Estimates, from a fitted model

Columns: ML-estimated electron affinity [eV]; ML-estimated static dielectric constant ε(0)
In₂MnGeTe₂: 4.0 23.8
RbNbTe₂: 2.5 12.9
SnCu2GeSe4: 4.3 16.2
HfBr4: 3.6 6.0
AgInSnS₄: 4.9 14.7
Co2S3: 4.6 14.5
HgZnTe2: 4.1 14.6
Zn₁.₆Sn₀.₄N₂ [P6₃mc]: 4.1 13.0
Cs₉Tb₂Cl₁₅: 0.50 6.7
Sn₂Se₂S: 4.2 24.2
Na2.9K0.1Sb [Fm-3m]: 2.1 13.6